Surrogate-model predictions

* P213 RuSi(110) on P-4m2 CdZnTe2(100) [zincblende (110)]: ML-r²SCAN+rVV10 with HSE06 band edges valence-band offset (RuSi minus CdZnTe$_2$) 0.8 eV
* trigonal CaMg$_2$Bi$_2$ (10$\bar{1}$1)/tetragonal La$_2$O$_2$Te (101), lattice match 3: ML-r²SCAN+rVV10 with HSE06 band edges valence-band offset (CaMg$_2$Bi$_2$ minus La$_2$O$_2$Te) 1.8 eV
* cubic KCl (100)/cubic Cu$_3$TaS$_4$ (100): ML-r²SCAN+rVV10 with HSE06 band edges valence-band offset (KCl minus Cu$_3$TaS$_4$) -2.1 eV
* tetragonal InGaAs$_2$ (001) [zincblende (100)]/cubic ZnSe (110): ML-r²SCAN+rVV10 with HSE06 band edges valence-band offset (InGaAs$_2$ minus ZnSe) 1.0 eV
* BiTaO4(110)/LiCoO2(0001) junction: ML-r²SCAN+rVV10 with HSE06 band edges valence-band offset (BiTaO$_4$ minus LiCoO$_2$) -1.3 eV
* rhombohedral RbHoO$_2$ (10$\bar{1}$4)/CdSb-type ZnAs (010): ML-r²SCAN+rVV10 with HSE06 band edges (remark: 4f levels left out) valence-band offset (RbHoO$_2$ minus ZnAs) -1.9 eV
* tetragonal MgF$_2$ (100)/tetragonal Bi$_2$OS$_2$ (001): ML-r²SCAN+rVV10 with HSE06 band edges valence-band offset (MgF$_2$ minus Bi$_2$OS$_2$) -5.6 eV
* rhombohedral RbLaO$_2$ (0001)/trigonal Er$_2$O$_2$Se (0001): ML-r²SCAN+rVV10 with HSE06 band edges (remark: 4f levels left out) valence-band offset (RbLaO$_2$ minus Er$_2$O$_2$Se) 2.2 eV
* rhombohedral KYS$_2$ (0001)/cubic Ge (100): ML-r²SCAN+rVV10 with HSE06 band edges valence-band offset (KYS$_2$ minus Ge) -0.7 eV
* cubic InAs (110)/tetragonal Si$_3$Ge (110) [diamond structure (100)]: ML-r²SCAN+rVV10 with HSE06 band edges valence-band offset (InAs minus Si$_3$Ge) -0.2 eV
* orthorhombic SrBi$_2$Ta$_2$O$_9$ (100)/defect chalcopyrite ZnAl$_2$Se$_4$ (100): ML-r²SCAN+rVV10 with HSE06 band edges valence-band offset (SrBi$_2$Ta$_2$O$_9$ minus ZnAl$_2$Se$_4$) -2.1 eV
* Amm2 BaTiO3(100) on Fm-3m KCl(100), fit 2: ML-r²SCAN+rVV10 with HSE06 band edges valence-band offset (BaTiO$_3$ minus KCl) 0.2 eV